# ML estimates for known or invented materials

compound; symmetry; functional; binding energy of the electron polaron [meV]
LiAlSi3O8; P-1; ML-r2SCAN; 191
CsYS2; P63/mmc; ML-r²SCAN+rVV10 and r²SCAN; 67
BeGeN2; P1; ML-r2SCAN; 70
RbCeAuS3; Cmcm; ML-r²SCAN+rVV10 and r²SCAN; 136
calcium sulphite (CaSO3); Pnma; ML-r2SCAN; 274
SrY2Sc2Se7; Pnma; ML-r²SCAN+rVV10 and r²SCAN; 50
Sm2Sn2O7; Fd-3m; ML-r2SCAN; 103
Dy(OH)2Br; P21/m; ML-r2SCAN; 154
PbGeB2S6; P1; ML-r2SCAN; 44
Sr2CaMoO6; Fm-3m; ML-r2SCAN; 218
Ra2ZnB6O12; P-1; ML-r2SCAN; 154
zinc selenogallate (ZnGa2Se4); Pca21; ML-r2SCAN; 10
Ga3RhO6; R-3; ML-r2SCAN; 162
LiGaSnTe4; I-4; ML-r²SCAN+rVV10 and r²SCAN; 13
SrGeSe2; Pmc21; ML-r²SCAN+rVV10 and r²SCAN; 21
BaCdTe2; R-3m; ML-r²SCAN+rVV10 and r²SCAN; 22
LaGa3B2O9; P1; ML-r2SCAN; 149
ZnCdHg2S4; Cc; ML-r2SCAN; 12
CsNa2ScO3; Pmmn; ML-r2SCAN; 129
Sr4MgGe2N6; C2/m; ML-r2SCAN; 67
Li2CdSnS4; Pmn21; ML-r2SCAN; 37
SrAs; P-62m; ML-r²SCAN+rVV10 and r²SCAN; 15
AcF3; P63/m; ML-r²SCAN+rVV10 and r²SCAN; 185
La4NO3Cl3; P63mc; ML-r2SCAN; 246